# Predictions of a model fitted to DFT for real and hypothetical materials (not calculations)

ML-r2SCAN+rVV10 run on cubic GaSb(110)/tetragonal SnO₂(110), lattice match 3 (remark: this method failed a lab check) finished: work of separation = 1.1 J/m²
ML-DFT-r2SCAN run on ScHf₄(100) surface (I4/m) finished: work function = 3.3 eV